Estimated by a model fitted to DFT

- B-ended ScB2(0001) (aluminium diboride structure)–Pt3Sn(111) interface: surrogate r2SCAN+rVV10 (remark: this method has passed no lab check, and failed one on pairs that react) work of separation 3.67 J/m²
- orthorhombic SrBi2Ta2O9(100)/hexagonal MoS2(0001) interface: surrogate r2SCAN+rVV10 work of separation 0.3 J/m²
- hexagonal Zr3Al3C5(0001)/bct In(101) interface: surrogate r2SCAN+rVV10 work of separation 1.82 J/m²
- B1 ThSe(100)/orthorhombic Ti6Ge5(010) interface: surrogate r2SCAN+rVV10 work of separation 1.96 J/m²
- tetragonal FeF2(001)/tetragonal AgLaOS(001) interface: surrogate r2SCAN+rVV10 work of separation 0.89 J/m²
- Pm-3m CoAl(110) on P63/mcm Hf5Al3N(10-10): surrogate r2SCAN+rVV10 work of separation 3.73 J/m²
- orthorhombic BaAg2(011)/cubic YZn(100) interface: surrogate r2SCAN+rVV10 work of separation 1.56 J/m²
- Ta(110) on ZnWO4(010) (wolframite structure): surrogate r2SCAN+rVV10 (remark: this method failed a lab check: a work of adhesion's change between two substrates) work of separation 2.17 J/m²
- Pm-3m PrHg(100) on Pm-3m FeNi3(100): surrogate r2SCAN+rVV10 work of separation 3.65 J/m²
- orthorhombic ThS2(011)/orthorhombic Sr3GeO(100) interface: surrogate r2SCAN+rVV10 work of separation 1.11 J/m²
- cubic Nb3Pt(100)/orthorhombic TiSi(110) interface: surrogate r2SCAN+rVV10 work of separation 3.96 J/m²
- hexagonal Be(10-11)/trigonal Ge2As2Te5(0001) interface: surrogate r2SCAN+rVV10 (remark: this method failed a lab check: work of separation) work of separation 1.07 J/m²
- tetragonal TiAl3(101)/orthorhombic Pd2B(010) interface: surrogate r2SCAN+rVV10 work of separation 3.66 J/m²
- hexagonal Pd2Ge(11-21)/rosiaite-type PbSb2O6(10-11) interface: surrogate r2SCAN+rVV10 (remark: this method failed a lab check: work of separation) work of separation 1.36 J/m²
- cubic LaSn3(111)/cubic Si(111) interface: surrogate r2SCAN+rVV10 (remark: this method failed a lab check: work of separation) work of separation 2.22 J/m²
- I4/mcm W2B(101) on Pnma Ni2Si(101): surrogate r2SCAN+rVV10 work of separation 5.05 J/m²
- body-centered cubic V(110)/tetragonal Hf3Ge2(100) interface: surrogate r2SCAN+rVV10 work of separation 3.94 J/m²
- Ta2O5(110) (B-type pentoxide structure)–Bi(0001) interface: surrogate r2SCAN+rVV10 (remark: this method failed a lab check: a work of adhesion's change between two substrates) work of separation 0.43 J/m²
- cubic LiZn(111)/cubic PbSe(111) interface: surrogate r2SCAN+rVV10 (remark: this method failed a lab check: work of separation) work of separation 1.25 J/m²
- Sr(001) on Zr-ended CaZrO3(010) (orthorhombic perovskite structure): surrogate r2SCAN+rVV10 (remark: this method failed a lab check: a work of adhesion's change between two substrates) work of separation 1.23 J/m²
- BaO-ended BaTiO3(001) (cubic perovskite structure)–CoAl(110) interface: surrogate r2SCAN+rVV10 (remark: this method failed a lab check: a work of adhesion's change between two substrates) work of separation 0.81 J/m²
- CsCl-type YAg(110)/tetragonal HfH2(101) interface: surrogate r2SCAN+rVV10 work of separation 1.99 J/m²
- D0a Cu3Al(100)/tetragonal CrO2(110) interface: surrogate r2SCAN+rVV10 work of separation 2.09 J/m²
- cubic YP(100)/orthorhombic Rb2Se3(010) interface: surrogate r2SCAN+rVV10 (remark: this method failed a lab check: work of separation) work of separation 0.47 J/m²